ML estimates for possibly hypothetical materials (not first-principles results).

- intermetallic Ba3In9Ga8Au8 in Pmmn, no. 59: ML-r2SCAN shear modulus 27 GPa